Machine-learning estimates, not calculations

Q: What does ML-predicted HSE06 give for a Cl_C substitution paired with Cl on the C site in 4H-SiC?
A: The pair binding energy (Cl_C(0) + Cl_C(0) → Cl_C–Cl_C(0)) is 1.17 eV.

Task: estimate the ML-estimated HSE06 result for the first-neighbour pair formed by one P atom in place of a host O atom and substitutional La on the Sc site in C-type Sc2O3.
Answer: complex binding energy, La_Sc(0) + P_O(+3) → La_Sc–P_O(+3) 0.55 eV

Task: estimate the ML-predicted HSE06 result for the La_Hf-F_i pair in monoclinic HfO2 (P21/c).
Answer: binding energy (positive if they attract) (La_Hf(0) + F_i(+1) → La_Hf–F_i(+1)) 1.68 eV

Q: What does estimated HSE06 give for Hf substituting for Ga paired with a vacancy on the Ga site in wurtzite GaN?
A: The energy lowering upon pairing, Hf_Ga(+1) + v_Ga(-1) → Hf_Ga–v_Ga(0) is 1.04 eV.

Q: What does ML-estimated HSE06 give for a Mn atom at an interstitial site beside a Ga atom occupying a La site in hexagonal La2O3?
A: The binding energy (positive if they attract) (Ga_La(0) + Mn_i(+1) → Ga_La–Mn_i(+1)) is 0.95 eV.

Q: What does ML-predicted HSE06 give for Ba on Sn's site next to interstitial C in rutile SnO2 (P42/mnm)?
A: The binding energy (positive if they attract) (between neutral defects) is 5.24 eV.

Q: What does surrogate HSE06 give for the Be_Al-Ge_Al pair in θ-Al2O3?
A: The binding energy when E_F lies at mid-gap is 0.61 eV.

Task: estimate the surrogate HSE06 result for Sn on C's site next to interstitial Li in diamond.
Answer: binding energy of the complex formed via Sn_C(0) + Li_i(-1) → Sn_C–Li_i(-1) 2.39 eV

Q: What does ML-estimated HSE06 give for N on S's site next to Sc on Mo's site in bulk 2H-MoS2?
A: The binding energy at E_F = mid-gap is -0.15 eV.

Q: What does ML-predicted HSE06 give for Al substituting for Zr next to an extra, interstitial O atom in monoclinic ZrO2?
A: The energy lowering upon pairing, Al_Zr(0) + O_i(+2) → Al_Zr–O_i(+2) is 1.25 eV.

Q: What does surrogate HSE06 give for substitutional Fe on the Zn site paired with C substituting for O at nearest-neighbour distance in wurtzite ZnO (P63mc)?
A: The binding energy (positive if they attract) (Fermi level at the conduction band's bottom) is 0.76 eV.

Task: estimate the estimated HSE06 result for the Ge_Ti substitutional defect paired with the O-on-Sr substitution at nearest-neighbour distance in tetragonal SrTiO3 (I4/mcm).
Answer: binding energy of the complex formed via Ge_Ti(0) + O_Sr(0) → Ge_Ti–O_Sr(0) 0.02 eV

Task: estimate the ML-estimated HSE06 result for a complex of substitutional In on the B site and the B_i defect at nearest-neighbour separation in zinc-blende BAs.
Answer: binding energy (positive if they attract) (In_B(0) + B_i(+1) → In_B–B_i(+1)) 0.33 eV

Task: estimate the ML-predicted HSE06 result for a complex of copper replacing a tungsten atom and an extra, interstitial potassium atom in bulk 2H-WS2.
Answer: binding energy (positive if they attract) (Cu_W(-3) + K_i(+1) → Cu_W–K_i(-2)) 1.62 eV

Q: What does surrogate HSE06 give for a nearest-neighbor pair of a Co atom at an interstitial site and C replacing a Ge atom in diamond-cubic Ge?
A: The binding energy (positive if they attract) (C_Ge(0) + Co_i(+1) → C_Ge–Co_i(+1)) is -0.01 eV.

Q: What does ML-estimated HSE06 give for Na on Zr's site next to Ti on Hf's site in HfZrO4 (Pc) (an ordered alloy)?
A: The binding energy of the pair in charge state -3 is 0.37 eV.

Task: estimate the estimated HSE06 result for a single F interstitial as a nearest neighbour of one Be atom in place of a host Zn atom in sphalerite ZnSe.
Answer: stabilization energy of the pair in Be_Zn(0) + F_i(-1) → Be_Zn–F_i(-1) 0.12 eV

Task: estimate the ML-HSE06 result for substitutional N on the As site with Fe at a site normally held by Al as its nearest neighbour in zinc-blende AlAs.
Answer: defect-pair binding energy for Fe_Al(0) + N_As(0) → Fe_Al–N_As(0) 0.29 eV

Q: What does estimated HSE06 give for Na at a site normally held by Si adjacent to a single Nb atom replacing Si in low quartz (SiO2)?
A: The fixed-charge binding energy (q = -1) is 2.55 eV.

Q: What does ML-estimated HSE06 give for the In_Si-Re_Zr complex in zircon, ZrSiO4?
A: The binding energy of the -3 complex is -0.29 eV.

Task: estimate the ML-estimated HSE06 result for Sn on Si's site next to interstitial K in diamond cubic Si (Fd-3m).
Answer: E_B (neutral) 0.1 eV

Q: What does ML-estimated HSE06 give for the Mg_Si substitutional defect with C occupying one Si site as its nearest neighbour in SiGe, ordered as zinc blende (the real alloy is random)?
A: The defect-pair binding energy for C_Si(0) + Mg_Si(0) → C_Si–Mg_Si(0) is 0.35 eV.

Task: estimate the ML-estimated HSE06 result for the 1NN complex of Mo on the Ga sublattice with interstitial O in zinc-blende GaP.
Answer: pair binding energy for a Fermi level at the valence band's top 0.14 eV

Task: estimate the ML-HSE06 hybrid DFT result for a defect pair of zinc incorporated on the gallium sublattice and interstitial vanadium in zinc-blende GaAs.
Answer: binding energy (positive if they attract) (Fermi level at the valence band's top) 0.82 eV

Q: What does estimated HSE06 give for the first-neighbour pair formed by Lu occupying one Zn site and F at an interstitial site in zinc-blende ZnTe?
A: The charge-conserving binding energy for Lu_Zn(+1) + F_i(-1) → Lu_Zn–F_i(0) is 0.69 eV.

Q: What does estimated HSE06 give for K substituting for Sn next to a Ti_Sn substitution in romarchite (SnO)?
A: The binding energy evaluated at mid-gap is 0.05 eV.

Task: estimate the ML-HSE06 result for the nearest-neighbour pair of Ni at an interstitial site and an extra K atom between lattice sites in beta-Ga2O3 (C2/m).
Answer: binding energy of the +2 complex -0.33 eV

Task: estimate the surrogate HSE06 result for substitutional Mn on the Al site next to one Mn atom in place of a host Al atom in w-AlN.
Answer: binding energy (positive if they attract) (Mn_Al(-1) + Mn_Al(0) → Mn_Al–Mn_Al(-1)) 0.44 eV

Q: What does ML-HSE06 give for Lu in place of one Ge atom next to Sb at a Ge site in tetragonal GeO2?
A: The binding energy (attraction positive) for Lu_Ge(-1) + Sb_Ge(+1) → Lu_Ge–Sb_Ge(0) is 0.42 eV.

Q: What does estimated HSE06 give for a Co interstitial beside C at an O site in rutile TiO2?
A: The energy released by the reaction C_O(0) + Co_i(+1) → C_O–Co_i(+1) is 0.91 eV.

Task: estimate the ML-predicted HSE06 result for Ag on In's site next to interstitial N in bixbyite In2O3.
Answer: binding energy of the complex formed via Ag_In(0) + N_i(+2) → Ag_In–N_i(+2) 1.57 eV

Q: What does surrogate HSE06 give for one Hf atom in place of a host Be atom adjacent to interstitial Li in wurtzite BeO?
A: The pair binding energy for a Fermi level at the conduction band's bottom is 1.52 eV.